Learned estimates of DFT results for materials that may not exist (not calculations):

compound & space group & system & functional & lattice part of the thermal conductivity along c [W/m-K] \\
\hline
ZnSnSbN & Cc, #9 & T/K = 300 & ML-r2SCAN+rVV10 & 9 \\
MnGe(SO$_{4}$)$_{3}$ & R3c, #161 & T/K = 300 & ML-r2SCAN+U & 1.8 \\